Predictions of a model fitted to DFT for possibly hypothetical materials.

When a single Co ↔ Mn site swap in cubic La8CoMn7O24 (Pm-3m) (charge: 0) is calculated with ML-r2SCAN+U, the formation energy of a close antisite pair is 0.17 eV. When Rh and Fe on each other's sites in FeRhSb6 (C2/m) (charge: 0) is calculated with ML-DFT-r2SCAN, the formation energy of a close antisite pair is 0.47 eV.